Estimates for ideal, clean interfaces

1. Nb(110) on ThO2(111) (fluorite structure): ML-r²SCAN+rVV10 (remark: this method failed a lab check: a work of adhesion's change between two substrates) work of separation (WoS) 1.5 J m-2
2. Nb₃Si₂(100) deposited on Pd₂Ge(101̄0): ML-r²SCAN+rVV10 work of interfacial separation 4.53 J m-2
3. Zr₃Al₃C₅(0001) deposited on LaTe(100): ML-r²SCAN+rVV10 work of interfacial separation 1.55 J m-2
4. hexagonal CdS(112̄0) deposited on LaOF(100): ML-r²SCAN+rVV10 work of interfacial separation 0.56 J m-2
5. Mg(0001) on SiO₂(111) (α-cristobalite type): ML-r²SCAN+rVV10 (remark: this method failed a lab check: a work of adhesion's change between two substrates) work of separation (WoS) 0.86 J m-2
6. Ga₂AsP(001) [zincblende (100)] deposited on Cu₂ZnSnSe₄(001): ML-r²SCAN+rVV10 work of interfacial separation 1.53 J m-2
7. Cd(0001) on Sn-ended 211 MAX-type Zr₂SnC(0001): ML-r²SCAN+rVV10 (remark: this method has passed no lab check, and failed one on pairs that react) work of separation (WoS) 1.3 J m-2
8. ZrSi₂(001) deposited on In(001): ML-r²SCAN+rVV10 work of interfacial separation 1.47 J m-2
9. Mo₂N(001) deposited on MnSb(101̄0): ML-r²SCAN+rVV10 work of interfacial separation 2.2 J m-2
10. Co₂FeGa(111) deposited on Nb₂AlC(0001): ML-r²SCAN+rVV10 work of interfacial separation 5.23 J m-2
11. Nb₂C(100) deposited on YNi₂(100): ML-r²SCAN+rVV10 work of interfacial separation 3.85 J m-2
12. LaGa₂(101̄1) deposited on Na₂Se(110): ML-r²SCAN+rVV10 (remark: this method failed a lab check: work of separation) work of interfacial separation 0.72 J m-2
13. PaIr₃(100) deposited on TmTl(100): ML-r²SCAN+rVV10 work of interfacial separation 4.5 J m-2
14. K₂Se₃(100) deposited on ZnTe(110): ML-r²SCAN+rVV10 work of interfacial separation 0.57 J m-2
15. TiB₂(101̄1) deposited on Y₂C(0001): ML-r²SCAN+rVV10 work of interfacial separation 2.83 J m-2
16. PtCoO₂(0001) deposited on ScAs(100): ML-r²SCAN+rVV10 work of interfacial separation 4.05 J m-2
17. Ta(110) on VB(111) (CrB structure): ML-r²SCAN+rVV10 (remark: this method has passed no lab check, and failed one on pairs that react) work of separation (WoS) 5.08 J m-2
18. InGaP₂(112) [zincblende (110)] deposited on AlP(110): ML-r²SCAN+rVV10 work of interfacial separation 2.11 J m-2
19. RhTe(101̄0) deposited on TiRu(110): ML-r²SCAN+rVV10 work of interfacial separation 2.94 J m-2
20. body-centered cubic W(110) deposited on NbC(100): ML-r²SCAN+rVV10 work of interfacial separation 3.99 J m-2
21. Ti(101̄1) deposited on Na(111): ML-r²SCAN+rVV10 work of interfacial separation 1.22 J m-2
22. PdCoO₂(0001) deposited on LaGaO₃(110): ML-r²SCAN+rVV10 (remark: this method failed a lab check: work of separation) work of interfacial separation 1.92 J m-2
23. TiN(100) deposited on BaMoO₃(111): ML-r²SCAN+rVV10 work of interfacial separation 2.21 J m-2
24. TiN(100) deposited on Rb₂P₃(111): ML-r²SCAN+rVV10 (remark: this method failed a lab check: work of separation) work of interfacial separation 0.75 J m-2